Surrogate-model predictions for possibly hypothetical materials (not first-principles results).

When Hf2Ni2Pd in I4/mmm is calculated with ML-r²SCAN, the predicted band gap is 0.0 eV.